Estimates for ideal, clean interfaces

[estimated r2SCAN+rVV10] W₅Si₃ (110) [I4/mcm]/Cr₂AlC (0001) [P6₃/mmc] interface: work of separation per unit area = 5.5 J/m^2
[estimated r2SCAN+rVV10] CdCl₂ (0001) [R-3m]/RbBr (100) [Fm-3m] interface: work of separation per unit area = 0.16 J/m^2
[estimated r2SCAN+rVV10] ScPt (110) [Pm-3m]/RbLuS₂ (0001) [R-3m] interface (remark: this method failed a lab check: work of separation): work of separation per unit area = 0.29 J/m^2
[estimated r2SCAN+rVV10] CaO₂ (001) [I4/mmm]/Ba₃GeO (010) [Pnma] interface: work of separation per unit area = 0.92 J/m^2
[estimated r2SCAN+rVV10] Ca (001)/layered boron nitride-type BN (0001) (remark: this method failed its lab check): interface separation energy = 0.21 J/m^2
[estimated r2SCAN+rVV10] YPt₂ (110) [Fd-3m]/MoO₂ (101) [P4₂/mnm] interface: work of separation per unit area = 2.49 J/m^2
[estimated r2SCAN+rVV10] Rh(111) on Y2O3(110) (bixbyite structure) (remark: this method failed a lab check: a work of adhesion's change between two substrates): interface separation energy = 2.03 J/m^2
[estimated r2SCAN+rVV10] Pmn21 Ag3PS4(100) on Cmce BaB2Se6(001): work of separation per unit area = 0.35 J/m^2
[estimated r2SCAN+rVV10] PaAs₂ (001) [P4/nmm]/Mo₂B (001) [I4/mcm] interface: work of separation per unit area = 3.87 J/m^2
[estimated r2SCAN+rVV10] Fm-3m DyH2(110) on Fd-3m Bi2Ir2O7(110): work of separation per unit area = 3.83 J/m^2
[estimated r2SCAN+rVV10] P63/mcm Sc5Si3(10-10) on P63/mcm Hf5Al3N(10-10): work of separation per unit area = 3.78 J/m^2
[estimated r2SCAN+rVV10] Nb(110) on MoO2(100) (tugarinovite structure) (remark: this method has passed no lab check, and failed one on pairs that react): interface separation energy = 3.15 J/m^2
[estimated r2SCAN+rVV10] Al (110) [Fm-3m]/YB₆ (111) [Pm-3m] interface: work of separation per unit area = 1.31 J/m^2
[estimated r2SCAN+rVV10] LaOCl (001) [P4/nmm]/Al₅C₃N (0001) [P6₃/mmc] interface: work of separation per unit area = 0.3 J/m^2
[estimated r2SCAN+rVV10] HfIr₃ (100) [Pm-3m]/WS₂ (0001) [P6₃/mmc] interface (remark: this method failed a lab check: work of separation): work of separation per unit area = 1.66 J/m^2
[estimated r2SCAN+rVV10] Ga₂AsP (100) [P-4m2] [zincblende (110)]/SnO₂ (100) [P4₂/mnm] interface: work of separation per unit area = 1.09 J/m^2
[estimated r2SCAN+rVV10] I-43d Cu15Si4(110) on R-3c AlF3(10-14) (remark: this method failed a lab check: work of separation): work of separation per unit area = 0.52 J/m^2
[estimated r2SCAN+rVV10] SrCuAs (10-12) [P6₃/mmc]/CdSnP₂ (110) [I-42d] interface: work of separation per unit area = 1.31 J/m^2
[estimated r2SCAN+rVV10] MoTe₂ (001) [P2₁/m]/Nb₃Pt (111) [Pm-3n] interface: work of separation per unit area = 2.43 J/m^2
[estimated r2SCAN+rVV10] ZrB₂ (0001) [P6/mmm]/CoSi (111) [P2₁3] interface: work of separation per unit area = 5.08 J/m^2
[estimated r2SCAN+rVV10] Ag₂F (10-10) [P-3m1]/PbO (100) [Pbcm] interface (remark: this method failed a lab check: work of separation): work of separation per unit area = 0.7 J/m^2
[estimated r2SCAN+rVV10] Pt₃Sn (111)/Ti-ended TiB₂ (0001) (remark: this method has passed no lab check, and failed one on pairs that react): interface separation energy = 5.18 J/m^2
[estimated r2SCAN+rVV10] P63/mmc InGaO3(10-10) on P42/mnm MgF2(110): work of separation per unit area = 0.62 J/m^2
[estimated r2SCAN+rVV10] Ca (110) [Fm-3m]/BaTiO₃ (110) [P4mm] interface (remark: this method failed a lab check: work of separation): work of separation per unit area = 1.97 J/m^2
[estimated r2SCAN+rVV10] Fd-3m LuRh2(111) on Fm-3m PaN(111): work of separation per unit area = 5.19 J/m^2
[estimated r2SCAN+rVV10] Ge₃N₄ (10-10) [P31c]/BAs (110) [F-43m] interface: work of separation per unit area = 1.63 J/m^2
[estimated r2SCAN+rVV10] Sb (0001)/YAlO₃ (010) (remark: this method failed a lab check: a work of adhesion's change between two substrates): interface separation energy = 0.89 J/m^2
[estimated r2SCAN+rVV10] Ru (10-10) [P6₃/mmc]/Cu (100) [Fm-3m] interface: work of separation per unit area = 3.94 J/m^2
[estimated r2SCAN+rVV10] MoO₂ (10-1) [P2₁/c]/La (0001) [P6₃/mmc] interface: work of separation per unit area = 3.02 J/m^2
[estimated r2SCAN+rVV10] MgAg (111) [Pm-3m]/PrH₂ (110) [Fm-3m] interface: work of separation per unit area = 1.39 J/m^2
[estimated r2SCAN+rVV10] Cu₂CdSiS₄ (010) [Pmn2₁]/LaOS (110) [Cmce] interface: work of separation per unit area = 0.77 J/m^2
[estimated r2SCAN+rVV10] Ca₃AsN (100) [Pnma]/RbLaS₂ (10-14) [R-3m] interface: work of separation per unit area = 0.49 J/m^2